{"compound": "Hf4Al8In3Rh", "space_group": "Cmcm", "method": "ML-r2SCAN, quasi-harmonic to first order", "direction-averaged linear expansion coefficient αL(300 K) computed with the r2SCAN functional [ppm/K]": 11.1}